Rough figures, taken from calculations and perturbed at random

- monoclinic HfO2, Sc on Hf's site next to Sr on Hf's site: approximate HSE06 binding energy (attraction positive) for Sc_Hf(-1) + Sr_Hf(-2) → Sc_Hf–Sr_Hf(-3) -0.23 eV